Surrogate-model predictions

Within surrogate r2SCAN+rVV10, the Rh(111)/Th2N2Te(101) interface (remark: this method failed a lab check: work of separation) is found to have an ideal work of separation of 1.72 J/m2.
the NbSe2(0001)/NiB(010) interface was studied in surrogate r2SCAN+rVV10, where its ideal work of separation equals 1.28 J/m2.
Within surrogate r2SCAN+rVV10, the Mo3Te4(11-20)/AgInS2(110) interface (remark: this method failed a lab check: work of separation) is found to have an ideal work of separation of 0.47 J/m2.
Within surrogate r2SCAN+rVV10, the Fe2B(101)/Ti2GaN(0001) interface is found to have an ideal work of separation of 5.24 J/m2.
P-62m TaN(10-11) on C2/m Ni3Sn4(100) was studied in surrogate r2SCAN+rVV10, where its ideal work of separation equals 2.64 J/m2.
the Ti2GaN(10-10)/LiBr(110) interface was studied in surrogate r2SCAN+rVV10 (remark: this method failed a lab check: work of separation), where its ideal work of separation equals 0.44 J/m2.
the Hf(0001)/CaCN2(11-20) interface was studied in surrogate r2SCAN+rVV10 (remark: this method failed a lab check: work of separation), where its ideal work of separation equals 1.6 J/m2.
the hexagonal Si3N4(10-10)/NaCl(110) interface was studied in surrogate r2SCAN+rVV10, where its ideal work of separation equals 0.76 J/m2.
Within surrogate r2SCAN+rVV10, the WSe2(0001)/RbErO2(10-14) interface is found to have an ideal work of separation of 0.41 J/m2.
Within surrogate r2SCAN+rVV10, Os(0001) on top of LaPO4(010) (monazite type) (remark: this method failed a lab check: a work of adhesion's change between two substrates) is found to have an ideal work of separation of 0.65 J/m2.
Within surrogate r2SCAN+rVV10, the Pb(111)/TiTe2(0001) interface is found to have an ideal work of separation of 0.58 J/m2.
Fd-3m YPt2(100) on P63/mmc Ru(10-11) was studied in surrogate r2SCAN+rVV10, where its ideal work of separation equals 3.69 J/m2.